Crystal  Space group  Case  Functional  Remark  Result
KSeAs  P63mc  -  ML-r²SCAN+rVV10  -  estimated band gap E_g 1.10 eV
Mg3Cu2Ag  P4/mmm  -  ML-r2SCAN  -  plasma frequency ω_p 8.02 eV
Rb3TaO4  P63mc  -  ML-PBE0  -  static dielectric constant ε_0 6.08
KTaO3/PbTi0.5Ge0.5O3, (001) orientation, at the in-plane lattice constant of BiScO3  -  -  an ML model of a dielectric-dependent hybrid with spin–orbit coupling  this method failed a lab check  conduction-band offset (PbTi0.5Ge0.5O3 minus KTaO3) 0.29 eV
Li4Ca3Ge2N6  C2/m  -  ML-r²SCAN+rVV10  -  shear modulus 75 GPa
β-Al0.25In0.25Ga1.5O3/β-(In0.125Ga0.875)2O3, (010) orientation, at the in-plane lattice constant of β-Al0.25In0.5Ga1.25O3  -  -  an ML model of a dielectric-dependent hybrid with spin–orbit coupling  this method failed a lab check  valence-band offset (β-Al0.25In0.25Ga1.5O3 minus β-In0.25Ga1.75O3) 0.05 eV
LuSc3O6  Pcca  -  ML-r2SCAN  -  isotopically pure average lattice thermal conductivity at 300 K (r2SCAN, BTE) 4.6 W/m-K
RbScO2  R-3m  -  ML-r2SCAN  -  isotopically pure average lattice thermal conductivity at 300 K (r2SCAN, BTE) 8.4 W/m-K
LiZn3PN4  P-43m  -  ML-HSE06  -  optical permittivity ε_opt 5.05
Ta3Cu3SnGe2O15  C2/c  -  ML-r2SCAN  -  shear modulus 77 GPa
Ce2Ge2NbN7  P-421m  (110) facet  ML-r2SCAN  -  ionization potential 4.84 eV
TeAlGeAs2S  C2221  -  ML-r²SCANh  -  optical permittivity ε_opt 8.9
MoN(10−11)/RuAl(110) interface  -  -  ML-r²SCAN+rVV10  this method failed a lab check  reversible work per unit area to separate the interface into two free surfaces 3.81 J m-2
CrV2O7  C2/c  at 300 K  ML-r2SCAN  -  isotopically pure κ_ph 8.2 W/m-K
SrBi2O4  C2/m  Pb atom occupying a Bi lattice site (Pb(Bi))  ML-r²SCAN+rVV10 with HSE06 band edges  further charges may be stable  (0/-) CTL above the VBM 1.14 eV
Mn2Co5Hf13  R3m  -  ML-r2SCAN  -  shear modulus 57 GPa
Na2ZnF4  Cc  (010) facet  ML-r2SCAN  -  ionization potential 7.07 eV
Fd-3m Ge(111) with a P21/m TaSe3(001) overlayer  -  -  ML-r²SCAN+rVV10  this method failed a lab check  work per unit area to separate the interface into two free surfaces 0.97 J m-2
Rb2AgBi  Cmcm  (100) facet  ML-r²SCAN+rVV10  -  ionization potential 1.93 eV
La3Cu2Al3  Cmcm  -  ML-r2SCAN  -  shear modulus 20.5 GPa
GaAs0.5Sb0.5/Al0.75Ga0.25Sb on InAs(001)  -  -  ML-HSE06 with spin–orbit coupling  this method failed a lab check  valence-band offset (GaAs0.5Sb0.5 minus Al0.75Ga0.25Sb) 0.18 eV
SiO2/HfO2 (amorphous, oxide dipole layer with Sm/Na = 50/50, Sm + Na dose: 10.9×10¹⁴ atoms/cm²)  -  -  ML-r2SCAN  a learned potential made the glass; this method failed a lab check; the HfO2 is largely crystalline  threshold voltage shift -1.117 V
TlAgZrSe3  Cmcm  -  ML-r2SCAN  -  hole effective mass 0.49 m₀
Sc2NiMn  P4/mmm  -  ML-r2SCAN  -  enthalpy of formation -0.23 eV per atom